Values estimated by a neural network for possibly hypothetical materials.

## LaEr2TiIn4 intermetallic (R-3m, No. 166)
ML-DFT-r2SCAN results
bulk modulus: 65 GPa

## monolayer PbI2 supported on Mo(111)
ML-r²SCAN+rVV10 with HSE06 band edges results
remark: this method failed a lab check
electron barrier: -0.32 eV

## vanadium carbide VC (Fm-3m, No. 225), (100) surface
ML-DFT-r2SCAN results
adsorption energy of S by r2SCAN: -0.65 eV

## Ca8Mg2Ir (C2/m)
ML-r²SCAN, quasi-harmonic to first order results
mean linear thermal expansion at 300 K by r2SCAN: 18.0 10⁻⁶/K

## MgCd intermetallic (Fd-3m, No. 227), neutral magnesium monovacancy, Mg-rich growth conditions
ML-DFT-r2SCAN results
formation energy: 0.44 eV

## C7H8Sb2O2 (Cc, No. 9)
ML-DFT-HSE06 results
predicted band gap: 3.65 eV

## 4M-YSeF, substitutional magnesium on the yttrium site
ML-DFT-HSE06 results
remark: further charges may be stable
transition level above valence band (0/-1): 0.32 eV

## Zn3Al on amorphous Al2O3
ML-DFT-r2SCAN results
remark: a learned potential made the glass; this method failed a lab check
effective work function: 3.74 eV

## Cu2Rh3 (R-3m)
ML-DFT-r2SCAN results
predicted band gap: 0.00 eV

## β-Al0.75In0.25GaO3/β-Al0.25In0.5Ga1.25O3 on β-Ga2O3(001)
an ML model of a dielectric-dependent hybrid+SOC results
remark: this method failed a lab check
hole barrier from the first layer into the second: -0.22 eV

## Cs5Cd5Br10N3Cl2O15 (Pc, No. 7)
ML-r²SCAN+rVV10 results
bulk modulus: 19.5 GPa

## Ba3Al4Ga2 intermetallic (C2/m, No. 12)
ML-DFT-r2SCAN results
formation energy: -0.37 eV/atom

## potassium samarium zirconium fluoride K3Sm2Zr3F21 (P1, No. 1)
ML-DFT-r2SCAN results
electron effective mass: 23.3 m_e

## Zn2Ge2BrCl7 (I4/mmm, No. 139)
ML-r²SCAN and r²SCAN+rVV10 results
static dielectric constant: 29.3

## (H3O)Al(H5O2)F5·2H2O (Pc, No. 7)
ML-DFT-HSE06 results
electronic permittivity: 1.96

## double perovskite Ba2MgMoO6, V_Ba migration, ion charge: 2, path: the easiest
ML-r²SCAN+U on a learned potential's paths results
migration barrier: 4.30 eV

## glassy Te46Bi36Se18
ML-r²SCAN+D3 results
remark: a learned potential made the glass
predicted gap without tail states: 1.21 eV

## P63/mmc Co(0001) on Cmc21 Gd3GaO6(110)
ML-r²SCAN+rVV10 with HSE06 band edges results
remark: this method failed a lab check; 4f levels left out
electron barrier: 2.12 eV

## K4Al3Hf3O12Br (P-43n, No. 218)
ML-DFT-r2SCAN results
shear modulus: 27.6 GPa

## Nb5CuSn3 intermetallic (P63/mcm, No. 193), (0001) surface
ML-RPBE results
adsorption energy of H by RPBE: -0.88 eV

## manganese germanide Mn3Ge2 (P4/mbm, No. 127)
ML-DFT-r2SCAN results
formation energy: -0.13 eV/atom

## KGdMo2O8 (P2/c)
ML-r²SCAN and HSE06 results
static dielectric constant: 10.6

## yttrium tantalum nitride Y3TaN4 (Cmmm, No. 65)
ML-DFT-r2SCAN results
mean linear thermal expansion at 300 K: 8.0 ppm/K

## Pt3Al8 intermetallic (C2/m, No. 12), neutral aluminum monovacancy, Al-rich growth conditions
ML-DFT-r2SCAN results
formation energy: 0.87 eV

## crystalline NiPt/HfO2 stack, interfacial oxygen 7 nm⁻²
ML-DFT-r2SCAN results
remark: a learned potential made the glass
unrelaxed work of separation: 1.99 J/m²

## SrCaMg2Ag4 intermetallic (R-3m, No. 166)
ML-DFT-r2SCAN results
predicted band gap: 0.00 eV

## Cmce BaB2Se6(001) on Pnma SrHfO3(101), fit 2
ML-r²SCAN+rVV10 with HSE06 band edges results
valence offset (film less substrate): 1.19 eV

## BaTm6Ge7O24 (P21/m, No. 11)
ML-DFT-r2SCAN results
shear modulus: 50 GPa

## glassy Si0.88La0.12OxNy (N/(N+O) = 0.37)
ML-DFT-HSE06 results
remark: a learned potential made the glass
predicted gap with tail states: 4.43 eV

## In0.6875Ga0.3125As0.75P0.25/Al0.6875Ga0.3125As heterojunction grown on GaAs(001)
ML-HSE06+SOC results
remark: this method failed a lab check
electron barrier from the first layer into the second: 0.69 eV

## glassy Al2O3-HfO2-Y2O3 (29.1 mol% HfO2 and 12.8 mol% Y2O3, balance Al2O3)
ML-r²SCAN+rVV10 results
remark: a learned potential made the glass
density: 4.83 g/cm³

## magnesium manganese fluoride MgMnF4 (Cmmm, No. 65), neutral fluorine monovacancy, F-rich growth conditions
ML-r²SCAN+U results
formation energy: 6.66 eV